Machine-learning estimates, not calculations

ML-HSE06 run on theta-Al2O3 [C2/m], Ge_Al-F_i pair finished: association energy for Ge_Al(+1) + F_i(0) → Ge_Al–F_i(+1) = -0.09 eV
estimated HSE06 run on cubic BN, gallium replacing a boron atom next to a magnesium atom occupying a boron site finished: complex binding energy for total charge -1 = -0.28 eV
ML-HSE06 run on monoclinic HfO2, nearest-neighbor pair of Sc replacing a Hf atom and Fe substituting for Hf finished: fixed-charge binding energy (q = -2) = -0.17 eV
estimated HSE06 run on monoclinic Ga2O3, single C atom replacing O next to Fe on the Ga sublattice finished: binding energy when E_F lies at mid-gap = 0.4 eV
ML-HSE06 run on wurtzite GaN, Cl_N-H_i pair finished: binding energy in the neutral charge state = 2.13 eV
ML-estimated HSE06 run on Hf0.5Zr0.5O2 in hafnia's polar orthorhombic form, with Hf and Zr in alternate (001) planes, vacant Hf site directly beside La substituting for Hf finished: charge-conserving binding energy for La_Hf(0) + v_Hf(0) → La_Hf–v_Hf(0) = 1.22 eV
ML-predicted HSE06 run on 2H-MoS2, Be substituting for Mo as a nearest neighbour of Nb occupying one Mo site finished: pair binding energy at total charge -1 = 0.2 eV
estimated HSE06 run on c-Si, 1NN complex of Se occupying one Si site with Ag on the Si sublattice finished: neutral binding energy = 2.24 eV
ML-predicted HSE06 run on 3C-SiC [F-43m], Cd on C's site next to a vacancy of C finished: defect-pair binding energy for Cd_C(-2) + v_C(+2) → Cd_C–v_C(0) = 3.5 eV
ML-HSE06 run on InGaZnO4 [P2/m], Ta_In-W_Ga complex, an ordered alloy finished: binding energy (positive if they attract) (between neutral defects) = -0.42 eV
ML-predicted HSE06 run on monoclinic ZrO2, Ga on Zr's site next to interstitial Ni finished: pair binding energy (Ga_Zr(-1) + Ni_i(0) → Ga_Zr–Ni_i(-1)) = 0.77 eV
ML-estimated HSE06 run on α-quartz SiO2, Li_i interstitial next to interstitial sodium finished: binding energy at E_F = the conduction band's bottom = 0.17 eV
ML-predicted HSE06 run on rhombohedral LaAlO3 [R-3c], silver atom occupying a lanthanum site paired with a Cu_i interstitial finished: binding energy of the pair in charge state +1 = 1.55 eV
surrogate HSE06 run on wurtzite AlN, substitutional Cl on the N sublattice paired with Mn on the Al site finished: binding energy (positive if they attract) (Cl_N(+2) + Mn_Al(+1) → Cl_N–Mn_Al(+3)) = -0.73 eV